Rough figures, taken from calculations and perturbed at random

Crystal	Case	Method	Defect-pair binding energy for Sc_Hf(-1) + Si_Hf(0) → Sc_Hf–Si_Hf(-1) [eV]
monoclinic HfO2	Sc on Hf's site next to Si on Hf's site	approximate HSE06	-0.12